Fe4Ni15W8 intermetallic in Immm; ML-r²SCAN; electron-phonon resistivity at 300 K: 47 μΩ cm
ilmenite-structured MgTiO3(10−14) with an AgMg(110) overlayer; ML-r2SCAN+rVV10 with HSE06 band edges; n-SBH: 0.8 eV
WNiIr2 intermetallic in I4/mmm; ML-HSE; estimated energy band gap: 0.0 eV
sodium indium telluride (Na4In2Te3) in R-3m, (01-12) surface plane, from the bulk band edges; ML-HSE; ionisation energy: 3.7 eV
non-crystalline Ge44Te23Se18S15; ML-r²SCAN (remark: a learned potential made the glass); zero-frequency dielectric constant: 20
HfSe2I2 in C2/m, (20-1) surface plane; ML-r2SCAN+rVV10; ionisation energy: 5.7 eV
crystalline LaTiN2 on amorphous ZrO2 with 2 O/nm² between them; ML-r²SCAN (remark: a learned potential made the glass); unrelaxed interfacial separation energy per unit area: 3.9 J/m²
Zr2Nb3C4O in R-3m; ML-r²SCAN; bare plasma frequency ω_pl: 4.5 eV
barium calcium manganese selenide (BaCa2MnSe4) in Cmcm; ML-r2SCAN+rVV10; formation enthalpy: -2.0 eV/atom
Ca2GdTh2HCl14 in P-1; ML-r2SCAN+rVV10; m_h: 8 m_e
ordered In0.5Ga0.5As in P-4m2, C_As center; ML-HSE (remark: further charges may be stable); (0/−1) charge transition level above the VBM: 0.0 eV
CdZnSi2As4 in I-4; ML-HSEsol; static ε_r: 12
LaCuSiN in Cmmm; ML-r²SCAN; formation enthalpy: -1.0 eV/atom
C7H10N6O8 in C2/c; ML-r2SCAN+rVV10; m_h: 8 m_e
amorphous La55Al23Sc22 oxide; ML-r²SCAN (remark: a learned potential made the glass); zero-frequency dielectric constant: 21
B-terminated aluminium diboride-structured MgB2(10−14) with a La(001) overlayer; ML-r2SCAN+rVV10 (remark: this method failed a lab check); interfacial cleavage energy: 2.5 J/m²